ML estimates.

| Compound | Functional | Remark | Work of separation [J m-2] |
|---|---|---|---|
| CoAl<sub>2</sub>Te<sub>4</sub> bilayer | ML-r2SCAN+rVV10 | this method failed a lab check | 0.254 |
| AgSeN<sub>2</sub>H<sub>3</sub> bilayer | ML-r2SCAN+rVV10 | this method failed a lab check | 0.361 |
| bilayer LaSe3 | ML-r2SCAN+rVV10 | this method failed a lab check | 0.343 |
| NbS<sub>2</sub>Br<sub>2</sub> bilayer | ML-r2SCAN+rVV10 | this method failed a lab check | 0.224 |
| KC<sub>3</sub>H<sub>3</sub>O<sub>3</sub> bilayer | ML-r2SCAN+rVV10 | this method failed a lab check | 0.223 |
| bilayer Ta2PtSe6 | ML-r2SCAN+rVV10 | this method failed a lab check | 0.343 |
| ScSe bilayer | ML-r2SCAN+rVV10 | this method failed a lab check | 0.391 |
| CrSe<sub>2</sub> bilayer | ML-r2SCAN+rVV10 | this method failed a lab check | 0.441 |